Properties predicted by machine learning for possibly hypothetical materials (not simulated directly):

1. orthorhombic Sr<sub>2</sub>MgWN<sub>4</sub> (Pmn2<sub>1</sub>, No. 31): ML-r2SCAN meta-GGA average electron effective mass 1.05 m₀
2. Cd<sub>3</sub>Ru electrode on a-HfO<sub>2</sub>: ML-r2SCAN meta-GGA (remark: a learned potential made the glass) unrelaxed W<sub>sep</sub> 0.64 J m⁻²
3. amorphous B57La43 oxide: ML-r²SCAN with HSE06's shift (remark: a learned potential made the glass; this method failed a lab check) estimated optical band gap (Tauc) 6.27 eV
4. cubic indium phosphide (110)/rhombohedral MgPdF<sub>6</sub> (01-12) junction: ML-r²SCAN+rVV10 with HSE06 band edges barrier height for holes going from InP to MgPdF<sub>6</sub> 3.11 eV
5. melt-quenched amorphous Ga<sub>0.96</sub>Hf<sub>0.04</sub>O<sub>x</sub>: ML-r²SCAN+rVV10 (remark: a learned potential made the glass) dens. 5.48 g/cc
6. orthorhombic FeV<sub>2</sub>N<sub>5</sub> (Cmcm, No. 63): ML-r²SCAN+U estimated band gap 0.00 eV
7. monoclinic Sr<sub>2</sub>ZrGaF<sub>11</sub> (P2<sub>1</sub>/c, No. 14), (10-3) slab: ML-r2SCAN meta-GGA ionisation energy 9.05 eV
8. R-3m Bi3Se4(0001) on I41/amd GdVO4(100): ML-r²SCAN+rVV10 with HSE06 band edges (remark: this method failed a lab check; 4f levels left out) φ<sub>Bn</sub> 0.79 eV